- Co$_6$(P$_3$O$_{10}$)(P$_2$O$_7$)$_2$ in P2$_1$/m, no. 11, neutral oxygen vacancy, oxygen-rich environment: ML-r²SCAN+U formation enthalpy 3.02 eV
- CuIn$_2$Ga$_2$Cd$_2$PTe$_2$ in I-4m2, no. 119, neutral copper vacancy, copper-rich environment: ML-r²SCAN+rVV10 formation enthalpy 0.26 eV
- Sr2Mo3As3 in P-6m2, neutral Mo vacancy, Mo-rich: ML-r2SCAN formation enthalpy 2.39 eV
- Sr$_{24}$As$_{28}$Te$_{27}$ in Pm, no. 6, neutral strontium vacancy, strontium-rich environment: ML-r²SCAN+rVV10 formation enthalpy 5.28 eV
- PdPt$_3$Se$_8$ in R-3m, no. 166, neutral selenium vacancy, selenium-rich environment: ML-r2SCAN formation enthalpy 1.82 eV
- Ba2Si3U2O2 in I4/mmm, neutral O vacancy, O-rich: ML-r2SCAN formation enthalpy 6.20 eV
- double perovskite La$_2$ZnPtO$_6$, neutral oxygen vacancy, oxygen-rich environment: ML-r2SCAN formation enthalpy 3.12 eV
- Ho$_3$ScO$_6$ in R-3, no. 148, neutral oxygen vacancy, oxygen-rich environment: ML-r2SCAN formation enthalpy 7.09 eV
- Y$_2$Pd$_2$In in P4/mbm, no. 127, neutral yttrium vacancy, yttrium-rich environment: ML-r2SCAN formation enthalpy 3.24 eV
- ordered Ga$_{1.5}$Al$_{0.5}$O$_3$ in P6$_3$/mcm, no. 193, neutral oxygen vacancy, oxygen-rich environment: ML-r2SCAN formation enthalpy 4.97 eV
- Zn$_3$AgGeIrO$_9$ in P6$_3$/mmc, no. 194, neutral oxygen vacancy, oxygen-rich environment: ML-r2SCAN formation enthalpy 1.46 eV
- SrPt6 in Pm-3m, neutral Sr vacancy, Sr-rich: ML-r2SCAN formation enthalpy 4.68 eV
- BaMn$_2$As$_2$ (barium manganese arsenide) in P-6m2, no. 187, neutral manganese vacancy, manganese-rich environment: ML-r2SCAN formation enthalpy 1.37 eV
- Fe9Sn in P-1, neutral Sn vacancy, Sn-rich: ML-r2SCAN formation enthalpy 1.94 eV
- CaCoSi$_2$ in Cmcm, no. 63, neutral cobalt vacancy, cobalt-rich environment: ML-r2SCAN formation enthalpy 1.52 eV
- In2AsP in P-4m2, neutral P vacancy, P-rich: ML-r²SCAN+rVV10 formation enthalpy 2.86 eV
- HfPrSb in P3m1, no. 156, neutral antimony vacancy, antimony-rich environment: ML-r2SCAN formation enthalpy 4.14 eV
- Pb$_3$TiO$_5$ in P2$_1$/m, no. 11, neutral lead vacancy, lead-rich environment: ML-r2SCAN formation enthalpy 4.25 eV
- Bi3N3O11 in Pn-3, neutral O vacancy, O-rich: ML-r2SCAN formation enthalpy 1.47 eV
- ScMn$_6$Ge$_6$ in P6/mmm, no. 191, neutral germanium vacancy, germanium-rich environment: ML-r2SCAN formation enthalpy 2.15 eV
- SrPd$_5$ in P6/mmm, no. 191, neutral palladium vacancy, palladium-rich environment: ML-r2SCAN formation enthalpy 0.86 eV
- Hf$_{12}$Nb$_7$Si$_2$Ge$_9$C$_7$ in Pmn2$_1$, no. 31, neutral carbon vacancy, carbon-rich environment: ML-r2SCAN formation enthalpy 1.57 eV
- Cr$_2$BC in P6$_3$/mmc, no. 194, neutral boron vacancy, boron-rich environment: ML-PBEsol formation enthalpy 1.36 eV
- Ca4N4Se in Pnma, neutral N vacancy, N-rich: ML-r2SCAN formation enthalpy 1.08 eV